Predictions of a model fitted to DFT for real and hypothetical materials (not calculations)

compound, space group, theory, bulk modulus [GPa]
Ca2GaAlCr2O8, "P21/c, monoclinic", ML-r2SCAN, 178
HoZnIn, "P63/mmc, hexagonal", ML-r2SCAN, 74
BaWO3F2, "Pbcn, orthorhombic", ML-r2SCAN, 59
MnK2Cd, "P2/m, monoclinic", ML-r2SCAN, 12.1
(NH4)2VF5, "Pnma, orthorhombic", ML-r2SCAN+U, 34.2
MoPdSn, "Fdd2, orthorhombic", ML-r2SCAN, 166
Zr3Br4Cl2, I-4m2, ML-r2SCAN+rVV10, 33.4
Rb3V5O14, "P-1, triclinic", ML-r2SCAN, 26.4
MnAlBO5, "Pnma, orthorhombic", ML-r2SCAN+U, 212
HfHgTiNi2Pd2As4, "Pm, monoclinic", ML-r2SCAN, 119
Mo3Ca2N, P4132, ML-r2SCAN, 124
Y3Mg2In4, "P-6, hexagonal", ML-r2SCAN, 59